Q: What does ML-HSEsol give for triclinic Ag16GaIn15Te8Se24 [P1]?
A: The predicted band gap is 1.0 eV.

Task: estimate the ML-HSE result for Ca8PoS7 [Pmma].
Answer: predicted band gap 2.2 eV

Task: estimate the ML-HSE result for trigonal bismuth titanium vanadium oxide BiTiVO6 [P-31c].
Answer: predicted band gap 1.8 eV

Task: estimate the ML-HSE result for monoclinic manganese cerium oxide MnCe7O16 [C2].
Answer: predicted band gap 3.1 eV